| Crystal | Space group | Method | Remark | Result |
|---|---|---|---|---|
| As57Ga13S30 glass | - | ML-r2SCAN with HSE06's shift | a learned potential made the glass; this method failed a lab check | predicted Tauc gap 1.2 eV |
| hexagonal Ta6CoB2 | P-62m, hexagonal | ML-r2SCAN | - | mean linear thermal expansion at 300 K 6 ppm/K |
| InAsP (68.75% P)–InAsP (50% P) heterointerface grown on Al0.5625Ga0.4375Sb(001) | - | ML-HSE06 with spin–orbit coupling | this method failed a lab check | electron barrier from the first layer into the second -0.1 eV |
| InGaAs (37.5% In)–AlGaAs (6.25% Al) heterointerface grown on AlAs0.625P0.375(001) | - | ML-HSE06 with spin–orbit coupling | this method failed a lab check | electron barrier from the first layer into the second 0.4 eV |